an ML model of a dielectric-dependent hybrid + spin-orbit coupling gives a SrSnO3/SrTiO3 heterostructure on a (001) SrTiO3 substrate (remark: this method failed a lab check) a valence band offset of SrSnO3 with respect to SrTiO3 of -1.0 eV.

an ML model of a dielectric-dependent hybrid + spin-orbit coupling gives a Na0.5K0.5NbO3/LaScO3 heterostructure on a (001) NaTa0.75Nb0.25O3 substrate (remark: this method failed a lab check) a valence band offset of K0.5Na0.5NbO3 with respect to LaScO3 of -0.2 eV.

an ML model of a dielectric-dependent hybrid + spin-orbit coupling predicts that a LaIn0.5Sc0.5O3/PbTi0.25Sn0.75O3 heterostructure on a (001) Ba0.5Pb0.5ZrO3 substrate (remark: this method failed a lab check) has a valence band offset of LaSc0.5In0.5O3 with respect to PbSn0.75Ti0.25O3 of -0.6 eV.

an ML model of a dielectric-dependent hybrid + spin-orbit coupling predicts that a β-AlGaO3/β-Ga2O3 heterostructure on a (010) β-Al0.75In0.5Ga0.75O3 substrate (remark: this method failed a lab check) has a valence band offset of β-AlGaO3 with respect to β-Ga2O3 of 0.0 eV.

an ML model of a dielectric-dependent hybrid + spin-orbit coupling predicts that BaSn0.5Ti0.5O3/SrZr0.25Ti0.75O3 on YLuO3(001) (remark: this method failed a lab check) has a valence band offset of BaSn0.5Ti0.5O3 with respect to SrZr0.25Ti0.75O3 of -0.3 eV.

an ML model of a dielectric-dependent hybrid + spin-orbit coupling predicts that a PbSnO3/Ba0.5Sr0.5Sn0.75Ge0.25O3 heterostructure on a (001) LaAl0.5Ga0.5O3 substrate (remark: this method failed a lab check) has a valence band offset of PbSnO3 with respect to Ba0.5Sr0.5Sn0.75Ge0.25O3 of 1.1 eV.

an ML model of a dielectric-dependent hybrid + spin-orbit coupling gives a LaSc0.25Ga0.75O3/BiGaO3 heterostructure on a (001) NdLuO3 substrate (remark: this method failed a lab check) a valence band offset of LaGa0.75Sc0.25O3 with respect to BiGaO3 of -0.8 eV.

an ML model of a dielectric-dependent hybrid + spin-orbit coupling gives a NaSbO3/SrGe0.5Hf0.5O3 heterostructure on a (001) KTa0.25Sb0.75O3 substrate (remark: this method failed a lab check) a valence band offset of NaSbO3 with respect to SrHf0.5Ge0.5O3 of -0.3 eV.

an ML model of a dielectric-dependent hybrid + spin-orbit coupling gives a β-In0.5Al1.5O3/β-AlGaO3 heterostructure on a (001) β-Al0.5Ga1.5O3 substrate (remark: this method failed a lab check) a valence band offset of β-Al1.5In0.5O3 with respect to β-AlGaO3 of -0.1 eV.

an ML model of a dielectric-dependent hybrid + spin-orbit coupling predicts that β-Al1.25Ga0.75O3/β-Al1.25In0.5Ga0.25O3 on β-Ga2O3(001) (remark: this method failed a lab check) has a valence band offset of β-Al1.25Ga0.75O3 with respect to β-Al1.25In0.5Ga0.25O3 of -0.1 eV.

an ML model of a dielectric-dependent hybrid + spin-orbit coupling predicts that a Bi0.5La0.5ScO3/KTaO3 heterostructure on a (001) GdScO3 substrate (remark: this method failed a lab check) has a valence band offset of La0.5Bi0.5ScO3 with respect to KTaO3 of 1.0 eV.

an ML model of a dielectric-dependent hybrid + spin-orbit coupling predicts that a KNb0.75Ta0.25O3/Sr0.5Ca0.5Zr0.5Ti0.5O3 heterostructure on a (001) PbSnO3 substrate (remark: this method failed a lab check) has a valence band offset of KTa0.25Nb0.75O3 with respect to Sr0.5Ca0.5Zr0.5Ti0.5O3 of 0.4 eV.

an ML model of a dielectric-dependent hybrid + spin-orbit coupling predicts that a KTaO3/YIn0.25Sc0.75O3 heterostructure on a (001) SrSn0.25Ti0.75O3 substrate (remark: this method failed a lab check) has a valence band offset of KTaO3 with respect to YSc0.75In0.25O3 of -0.1 eV.

an ML model of a dielectric-dependent hybrid + spin-orbit coupling predicts that a β-Al1.25In0.5Ga0.25O3/β-Ga2O3 heterostructure on a (001) β-Al0.75Ga1.25O3 substrate (remark: this method failed a lab check) has a valence band offset of β-Al1.25In0.5Ga0.25O3 with respect to β-Ga2O3 of 0.0 eV.

an ML model of a dielectric-dependent hybrid + spin-orbit coupling gives SrHf0.75Sn0.25O3/BaTiO3 on SrHf0.25Sn0.75O3(001) (remark: this method failed a lab check) a valence band offset of SrHf0.75Sn0.25O3 with respect to BaTiO3 of -0.9 eV.

an ML model of a dielectric-dependent hybrid + spin-orbit coupling gives a LaScO3/KTaO3 heterostructure on a (001) Ba0.5Pb0.5Zr0.5Hf0.5O3 substrate (remark: this method failed a lab check) a valence band offset of LaScO3 with respect to KTaO3 of -0.2 eV.

an ML model of a dielectric-dependent hybrid + spin-orbit coupling gives LaAl0.5Sc0.5O3/YScO3 on BiScO3(001) (remark: this method failed a lab check) a valence band offset of LaAl0.5Sc0.5O3 with respect to YScO3 of -0.1 eV.

an ML model of a dielectric-dependent hybrid + spin-orbit coupling gives a NaSbO3/KNb0.5Ta0.5O3 heterostructure on a (001) PbTiO3 substrate (remark: this method failed a lab check) a valence band offset of NaSbO3 with respect to KTa0.5Nb0.5O3 of -0.6 eV.

an ML model of a dielectric-dependent hybrid + spin-orbit coupling predicts that La0.5Bi0.5ScO3/LaAl0.75Lu0.25O3 on KTa0.75Sb0.25O3(001) (remark: this method failed a lab check) has a valence band offset of La0.5Bi0.5ScO3 with respect to LaAl0.75Lu0.25O3 of 0.6 eV.

an ML model of a dielectric-dependent hybrid + spin-orbit coupling predicts that a Sr0.5Ba0.5TiO3/LaSc0.5Al0.5O3 heterostructure on a (001) NaTa0.5Sb0.5O3 substrate (remark: this method failed a lab check) has a valence band offset of Ba0.5Sr0.5TiO3 with respect to LaAl0.5Sc0.5O3 of 0.3 eV.

an ML model of a dielectric-dependent hybrid + spin-orbit coupling predicts that LaGaO3/PbTiO3 on SrHf0.25Ti0.75O3(001) (remark: this method failed a lab check) has a valence band offset of LaGaO3 with respect to PbTiO3 of -1.2 eV.

an ML model of a dielectric-dependent hybrid + spin-orbit coupling predicts that a BaSnO3/AgTaO3 heterostructure on a (001) SrTiO3 substrate (remark: this method failed a lab check) has a valence band offset of BaSnO3 with respect to AgTaO3 of -1.1 eV.

an ML model of a dielectric-dependent hybrid + spin-orbit coupling gives PbTiO3/Ba0.5Ca0.5GeO3 on PbHf0.5Ge0.5O3(001) (remark: this method failed a lab check) a valence band offset of PbTiO3 with respect to Ba0.5Ca0.5GeO3 of 1.1 eV.

an ML model of a dielectric-dependent hybrid + spin-orbit coupling gives a β-Al0.25In0.25Ga1.5O3/β-Ga0.75Al1.25O3 heterostructure on a (001) β-Al0.75Ga1.25O3 substrate (remark: this method failed a lab check) a valence band offset of β-Al0.25In0.25Ga1.5O3 with respect to β-Al1.25Ga0.75O3 of 0.3 eV.

an ML model of a dielectric-dependent hybrid + spin-orbit coupling predicts that a KNbO3/SrHfO3 heterostructure on a (001) BiIn0.75Lu0.25O3 substrate (remark: this method failed a lab check) has a valence band offset of KNbO3 with respect to SrHfO3 of 0.7 eV.

an ML model of a dielectric-dependent hybrid + spin-orbit coupling gives KTaO3/Ca0.5Pb0.5ZrO3 on GdScO3(001) (remark: this method failed a lab check) a valence band offset of KTaO3 with respect to Ca0.5Pb0.5ZrO3 of -1.2 eV.

an ML model of a dielectric-dependent hybrid + spin-orbit coupling predicts that β-Al0.5In0.25Ga1.25O3/β-Al1.5In0.25Ga0.25O3 on β-Al1.5Ga0.5O3(010) (remark: this method failed a lab check) has a valence band offset of β-Al0.5In0.25Ga1.25O3 with respect to β-Al1.5In0.25Ga0.25O3 of 0.4 eV.

an ML model of a dielectric-dependent hybrid + spin-orbit coupling gives a BiScO3/LaSc0.75Al0.25O3 heterostructure on a (001) KTaO3 substrate (remark: this method failed a lab check) a valence band offset of BiScO3 with respect to LaAl0.25Sc0.75O3 of 0.9 eV.

an ML model of a dielectric-dependent hybrid + spin-orbit coupling gives a Bi0.5Y0.5ScO3/AgTaO3 heterostructure on a (001) SrTiO3 substrate (remark: this method failed a lab check) a valence band offset of Y0.5Bi0.5ScO3 with respect to AgTaO3 of 0.4 eV.

an ML model of a dielectric-dependent hybrid + spin-orbit coupling gives a Ba0.5Sr0.5Zr0.25Hf0.75O3/PbTi0.75Zr0.25O3 heterostructure on a (001) SrSnO3 substrate (remark: this method failed a lab check) a valence band offset of Ba0.5Sr0.5Zr0.25Hf0.75O3 with respect to PbZr0.25Ti0.75O3 of -1.4 eV.

an ML model of a dielectric-dependent hybrid + spin-orbit coupling predicts that a BiSc0.5Al0.5O3/La0.5Y0.5Al0.25Sc0.75O3 heterostructure on a (001) SrTiO3 substrate (remark: this method failed a lab check) has a valence band offset of BiAl0.5Sc0.5O3 with respect to La0.5Y0.5Al0.25Sc0.75O3 of 0.9 eV.

an ML model of a dielectric-dependent hybrid + spin-orbit coupling predicts that PbZr0.5Ge0.5O3/SrSnO3 on GdScO3(001) (remark: this method failed a lab check) has a valence band offset of PbZr0.5Ge0.5O3 with respect to SrSnO3 of 1.4 eV.